Neural-network predictions for materials that may not exist.

With ML-DFT-r2SCAN, we obtain for C₁₅H₁₆BrIrS₄ (P2₁) a r2SCAN gap without the coupling of 1.9 eV. With ML-DFT-r2SCAN, we obtain for Y₂NiCu (Amm2) a reflectance (450 nm) of 53 %.